* Sn2MoO6 [P42/mnm], neutral missing Sn atom, Sn-rich: ML-r2SCAN+U formation enthalpy 4.0 eV
* V2MoMn3 [Cmmm]: ML-r²SCAN plasma frequency 4.4 eV
* Sr3U2TiNi2O12 [R-3c], at 300 K: ML-r2SCAN+U lattice contribution to thermal conductivity in the isotopically pure limit 3.2 W/m·K
* In (101)/C-terminated WC (0001) interface: ML-r2SCAN+rVV10 (remark: this method failed a lab check) interfacial work of separation 2.9 J m⁻²
* K2La6Al2Ag2GeSe16 [P21/m]: ML-HSE estimated band-gap energy 2.0 eV
* Co [P4132], dilute Cu solute: ML-r²SCAN heat of solution with respect to the pure elemental solute 0.4 eV
* In2TiO5 [Pnma], N on O's site, in the growth that favours it most: ML-r2SCAN with HSE06 band edges (remark: further charges may be stable) defect formation energy at mid-gap 2.6 eV
* ordered Cu2Mg0.5Zn2.5 [P4/mmm]: ML-r²SCAN modulus of rigidity 38 GPa